Properties predicted by machine learning for materials that may not exist:

ML-r2SCAN meta-GGA run on Ta3Rh2PdZn2Al [#38] finished: resistivity times mean free path along worst axis = 54 ×10⁻¹⁶ Ω m²
ML-r2SCAN meta-GGA run on In2Cu8IrPt2Rh3 [P4/mmm] finished: resistivity times mean free path along worst axis = 13.8 ×10⁻¹⁶ Ω m²
ML-r2SCAN meta-GGA run on Bi2AlSnS4 [#82] finished: resistivity times mean free path along worst axis = 107 ×10⁻¹⁶ Ω m²
ML-r2SCAN meta-GGA run on Ca3Ta6Be6IrRh3 [P-3m1] finished: resistivity times mean free path along worst axis = 85 ×10⁻¹⁶ Ω m²
ML-r2SCAN meta-GGA run on FePd2Cu [#123] finished: resistivity times mean free path along worst axis = 17.3 ×10⁻¹⁶ Ω m²
ML-r2SCAN meta-GGA run on Ca6CuAl2 [#189] finished: resistivity times mean free path along worst axis = 38.7 ×10⁻¹⁶ Ω m²
ML-r2SCAN meta-GGA run on La2FePtN [#123] finished: resistivity times mean free path along worst axis = 25.8 ×10⁻¹⁶ Ω m²
ML-r2SCAN meta-GGA run on CaZn2Si4Ag2Au7 [#1] finished: resistivity times mean free path along worst axis = 29.0 ×10⁻¹⁶ Ω m²
ML-r2SCAN meta-GGA run on LaZr2Ga [#71] finished: resistivity times mean free path along worst axis = 19.1 ×10⁻¹⁶ Ω m²
ML-r2SCAN meta-GGA run on Ta3Nb6CrIn7 [#8] finished: resistivity times mean free path along worst axis = 54 ×10⁻¹⁶ Ω m²
ML-r2SCAN meta-GGA run on ordered VW0.8Mo0.2 [#123] finished: resistivity times mean free path along worst axis = 7.9 ×10⁻¹⁶ Ω m²
ML-r2SCAN meta-GGA run on Ba2In3Si [#69] finished: resistivity times mean free path along worst axis = 99 ×10⁻¹⁶ Ω m²